ML estimates (not simulated directly)

[ML-r²SCAN+rVV10] KRbSiTe₃ (space group C2/m): effective mass of electrons = 0.71 m_e
[ML-r²SCAN+rVV10 with HSE06 band edges] cubic CdTe(110) covered by cubic BeSe(110): valence band step from CdTe to BeSe = -0.72 eV
[ML-r²SCAN+rVV10] a-Si₃₄C₄₂H₂₄ (2.650 g/cc) (remark: a learned potential made the glass): energy of formation from the elements = 0.08 eV/atom
[ML-r²SCAN+D4] Bi₆VO₈Cl₇ (space group P2₁/m): estimated band gap E_g = 1.70 eV
[ML-r²SCAN] vanadium(IV) selenide (VSe₂) (space group P3̄m1), (0001) slab: WF = 5.44 eV
[ML-r²SCAN+rVV10] amorphous 50.3ZnO-14.1In₂O₃-27TeO₂-8.6Ga₂O₃ (mol%) (remark: a learned potential made the glass): material density = 5.85 g/cm³
[ML-r²SCAN] Ni₅PtAl₂ (space group Pbam): Drude plasma energy ħΩ_p = 3.72 eV
[ML-r²SCAN] Mo₆PtRb (space group Fd3̄m): enthalpy of formation = 0.22 eV/atom
[ML-r²SCAN] CaMgAl₄O₈ (space group P3̄): incompressibility = 127 GPa
[ML-r²SCAN] amorphous 70.1SiO₂-20.8La₂O₃-9.1Al₂O₃ (mol%) (remark: a learned potential made the glass): form. energy = -3.23 eV/atom
[ML-r²SCAN] Ni3Cd on amorphous SiO2 (remark: a learned potential made the glass; this method failed a lab check): metal gate effective work function = 3.96 eV
[ML-r²SCAN, quasi-harmonic to first order] Rb2NaAlF6 (space group Fm-3m): mean linear thermal expansion coefficient at 300 K from r2SCAN = 26.2 ×10⁻⁶ K⁻¹
[ML-r²SCAN with HSE06 band edges] Ni₃GeS₅ (space group P2₁/m), Ni_S defect, growth conditions most conducive to defect formation (remark: further charges may be stable): defect formation enthalpy with the Fermi energy at midgap = 1.90 eV
[ML-r²SCAN] amorphous SiO2/HfO2 with an oxide layer of 75% Sn and 25% Gd (remark: a learned potential made the glass; this method failed a lab check; the HfO2 is largely crystalline): threshold voltage shift ΔV_th = -0.120 V
[ML-r²SCAN+rVV10] Cs₈Sn₁₆AuV₇Sb₃₂ (space group P1): estimated band gap E_g = 0.34 eV
[ML-r²SCAN+D3] amorphous As19Ge19Te48S14 (remark: a learned potential made the glass): estimated bandgap energy with band tails omitted = 1.12 eV